{"compound": "β-Al0.5In0.5GaO3/β-Al0.25In0.25Ga1.5O3 on β-Al0.5Ga1.5O3(010)", "method": "an ML model of a dielectric-dependent hybrid+SOC", "remark": "this method failed a lab check", "Ec(β-Al0.25In0.25Ga1.5O3) - Ec(β-Al0.5In0.5GaO3) [eV]": 0.13}
{"compound": "hexagonal zinc sulfide (0001)B [4H polytype]/cubic SrMg(111) interface", "method": "ML-r2SCAN+rVV10", "remark": "this method failed a lab check", "ideal work of separation [J m⁻²]": 1.87}
{"compound": "1L-PdSe2/ruthenium(11-20)", "method": "ML-r2SCAN+rVV10", "unrelaxed W_sep [J m⁻²]": 5.27}
{"compound": "Cs7Mg3Ag7Te9Se", "space_group": "Pm", "system": "I on Te's site", "method": "ML-r2SCAN+rVV10 with HSE06 band edges", "remark": "further charges may be stable", "(+/0) charge transition level above the VBM [eV]": 1.74}
{"compound": "Nb5Se8", "space_group": "C2/m", "method": "ML-DFT-r2SCAN", "ρ(300 K) [μΩ-cm]": 252}
{"compound": "AgDyS2", "space_group": "R-3m", "system": "silver self-interstitial", "method": "ML-DFT-HSE06", "remark": "further charges may be stable; 4f levels left out", "(+/0) charge transition level above the VBM [eV]": 2.49}
{"compound": "Nb4AlC2", "space_group": "Cmcm", "system": "(130) surface", "method": "an ML model of the study of adsorption in HSE06+D4 (starting from r2SCAN's structures)", "CO adsorption energy (HSE06+D4) [eV]": -2.81}
{"compound": "KTbP4O12", "space_group": "C2/c", "method": "ML-DFT-HSE06", "remark": "4f levels left out", "estimated band gap [eV]": 7.63}
{"compound": "1L-WSSe (S side down)/antimony(0001)", "method": "ML-r2SCAN+rVV10", "unrelaxed W_sep [J m⁻²]": 0.25}
{"compound": "amorphous Y58Zr37Al5 oxide", "method": "ML-r2SCAN+rVV10", "remark": "a learned potential made the glass", "volumetric mass density [g/cm3]": 5.20}
{"compound": "hexagonal Ti2AlC(0001)/tetragonal tribarium silicate (110) interface", "method": "ML-r2SCAN+rVV10", "remark": "this method failed a lab check", "ideal work of separation [J m⁻²]": 2.02}
{"compound": "melt-quenched amorphous 59.3SiO2·21.2GeO2·13.8ZrO2·5.8Al2O3", "method": "ML-r2SCAN with HSE06's shift", "remark": "a learned potential made the glass; this method failed a lab check", "estimated band gap energy by the Tauc method [eV]": 5.92}
{"compound": "crystalline HfZrN2 on top of hafnium silicate", "method": "ML-DFT-r2SCAN", "remark": "a learned potential made the glass", "rigid work of separation [J m⁻²]": 0.87}
{"compound": "Ag2AlSbSe4", "space_group": "P1", "system": "neutral Se vacancy, Se-rich", "method": "ML-r2SCAN+rVV10", "ΔEf [eV]": 1.74}
{"compound": "melt-quenched amorphous Si0.77Sn0.11B0.08Mg0.04O0.591N0.886", "method": "ML-r2SCAN+rVV10", "remark": "a learned potential made the glass", "E_form [eV/atom]": -1.63}
{"compound": "GaAs0.75Sb0.25/Al0.5625Ga0.4375As0.75P0.25 heterojunction, (001) orientation, at the in-plane lattice constant of In0.3125Al0.6875As", "method": "ML-HSE06+SOC", "remark": "this method failed a lab check", "Ec(Al0.5625Ga0.4375As0.75P0.25) - Ec(GaAs0.75Sb0.25) [eV]": 0.25}
{"compound": "DyTiSbO6", "space_group": "P312", "method": "ML-PBEsol+U", "ε∞": 4.54}
{"compound": "C5H12GaN", "space_group": "P21/c", "method": "ML-DFT-r2SCAN", "bulk modulus [GPa]": 8.3}
{"compound": "melt-quenched amorphous 35.2Al2O3·33.1HfO2·29SiO2·2.8La2O3", "method": "ML-DFT-r2SCAN", "remark": "a learned potential made the glass", "static relative permittivity εr": 10.3}
{"compound": "orthorhombic Cu2SnTe3(010)/monoclinic cobalt monogermanide (001) interface", "method": "ML-r2SCAN+rVV10", "remark": "this method failed a lab check", "ideal work of separation [J m⁻²]": 1.90}
{"compound": "Mg3Ir on top of hafnium oxide", "method": "ML-DFT-r2SCAN", "remark": "a learned potential made the glass", "rigid work of separation [J m⁻²]": 2.05}
{"compound": "orthorhombic magnesium silicon nitride (010) grown on rhombohedral Bi2Te2S(0001)", "method": "ML-r2SCAN+rVV10 with HSE06 band edges", "Ev(MgSiN2) - Ev(Bi2Te2S) [eV]": -1.03}
{"compound": "ruthenium aluminide (110)/yttrium tantalate (010) interface", "method": "ML-r2SCAN+rVV10 with HSE06 band edges", "φBn [eV]": 1.18}
{"compound": "Mg3Cu4Ga4(011)", "space_group": "Immm", "method": "an ML model of the study of adsorption in HSE06+D4 (starting from r2SCAN's structures)", "CO adsorption energy (HSE06+D4) [eV]": -0.76}
{"compound": "SrMgCr2O8(11-20)", "space_group": "R32", "system": "from the bulk band edges", "method": "ML-DFT-r2SCAN", "ionisation energy [eV]": 8.52}
{"compound": "stack with a mixed oxide of beryllium (75%) and terbium (25%) between amorphous SiO2 and amorphous HfO2", "method": "ML-DFT-r2SCAN", "remark": "a learned potential made the glass; this method failed a lab check; the HfO2 is largely crystalline", "threshold voltage shift ΔVth [V]": -0.086}
{"compound": "BiYO3", "space_group": "P21/m", "method": "ML-DFT-r2SCAN", "αV/3 at 300 K [×10⁻⁶ K⁻¹]": 6.4}
{"compound": "Ba2TeSe", "space_group": "P1", "method": "ML-r2SCAN+rVV10", "hole effective mass [m_0]": 0.99}
{"compound": "Rb2Ti2O5 (rubidium dititanate)", "space_group": "Cmce", "method": "ML-r2SCAN+U", "estimated band gap [eV]": 4.33}
{"compound": "AgTiVO5", "space_group": "Pmn21", "method": "ML-DFT-r2SCAN", "formation energy from the elements [eV/atom]": -2.37}
{"compound": "Sr3MgZn2In2Sn2", "space_group": "C2/m", "method": "ML-DFT-r2SCAN", "plasma energy ħω_p [eV]": 2.56}
{"compound": "MnC2Br2", "space_group": "P-3m1", "method": "ML-r2SCAN+D4", "shear modulus μ [GPa]": 23.7}